Source of all values: a machine-learned model estimating the named method's output, not calculations or measurements. Some random noise has been added.

Estimated defect-defect binding energy for Sn substituting for Si as a nearest neighbour of an extra Nb atom between lattice sites in SiGe, ordered as zinc blende (the real alloy is random) (remark: all defects neutral) (surrogate HSE06): about 0.1 eV.
Going by surrogate r2SCAN+rVV10, the relaxed interfacial work of separation for an overlayer of Cd(0001) on B-ended aluminium diboride-type AlB2(0001) with S at 3.7 atoms per nm² at the buried interface (remark: this method has passed no lab check, and failed one on pairs that react) should be 0.79 J/m².
The predicted vacancy-dopant cluster binding energy (amount by which the neutral cluster lies below all its isolated neutral parts) for a dopant-vacancy complex of composition BeBiV in germanium, using surrogate HSE06, is 2.6 eV.
At the surrogate r2SCAN level, the segregation energy per dopant atom for Ta at an interstitial site at the interface that Ge(001) forms with GdSi2 (ThSi2 type) (remark: an idealized interface) is about -3.5 eV.
When the nearest-neighbour pair of Ag on the Be sublattice and an interstitial Ta atom in wurtzite BeO is treated with surrogate HSE06, the pair stabilization energy (energy saved by combining two neutral defects into a neutral complex) is 7.00 eV.
This section concerns the Fe interstitial in the first coordination shell of the Pd interstitial in SiGe (F-43m), whose binding energy (neutral pair relative to its separate neutral parts, positive if bound) in surrogate HSE06 is 1.11 eV.
Note that the surrogate HSE06 binding energy (drop in energy from two distant neutral defects to one neutral pair) for the B_i defect with one Mg atom in place of a host Ge atom as its nearest neighbour in SiGe (F-43m) is 4.1 eV.
The surrogate r2SCAN prediction for the work of separation of the Pb(111)/Ti-ended Ti2AlC(0001) (211 MAX structure) interface after the addition of F at 8.3 atoms per nm² (remark: not checked against measurements) is about 0.41 J/m².
Using surrogate r2SCAN, we find that the impurity-modified work of separation for the Al(111)/V-ended VB2(0001) (aluminium diboride structure) interface with 1/4 ML of Mn (remark: not checked against measurements) is 4.0 J/m2.
Method: surrogate HSE06; property: complex binding energy (sum of the two neutral formation energies minus that of the neutral pair); structure: the Co interstitial and a single Be atom replacing Ca in adjacent positions in the fluorite CaF2 lattice; value: 2.9 eV.
Surrogate HSE06 | one S atom in an interstitial position directly beside Mo on the In sublattice in InGaAs2 (P-4m2) | binding energy (cost of moving the two defects far apart, all species neutral) | 0.9 eV
The short answer is that the surrogate HSE06 overall cluster binding energy (all species neutral, positive when more stable than the fully separated parts) for a vacancy whose nearest neighbours include two Al and two C in germanium is about 0.6 eV.
What does surrogate r2SCAN give for the minimum segregation energy (interface minus semiconductor interior, at the most favourable site) of the Pt/Si(001) interface with the Al_i defect (remark: an idealized interface)? -3.7 eV.
Density functional theory with surrogate r2SCAN puts the best-site segregation energy (interface minus semiconductor interior) for As on the Si sublattice at the buried interface of Mo3Ge-covered SiGe(110) (remark: an idealized interface) at -0.8 eV.
For one Cl atom in an interstitial position adjacent to Na at an interstitial site in zinc-blende CdTe, surrogate HSE06 gives the pair dissociation energy (energy needed to split the neutral pair into isolated neutral defects) as 1.80 eV.
For an empty Al lattice site in rhombohedral LaAlO3 after capturing an interstitial Cl atom, we find the surrogate HSE06 binding energy (cost of moving the two defects far apart, all species neutral) to be 4.4 eV.
For the nearest-neighbour pair of the P_S substitutional defect and one Ru atom in an interstitial position in bulk 2H-MoS2, surrogate HSE06 gives the pairing energy (isolated neutral defects minus neutral pair, positive if bound) as 1.6 eV.
The entry for the P-on-Sb substitution as a nearest neighbour of one Te atom in place of a host Sb atom in GaSb (F-43m) records the surrogate HSE06 pair binding energy (neutral charge states, negative if unbound) as 0.3 eV.
